# Neural-network predictions for known or invented materials (not calculations)

amorphous Ge18Ga17S65 | ML-r2SCAN+D3 (remark: a learned potential made the glass) | formation energy -0.43 eV/atom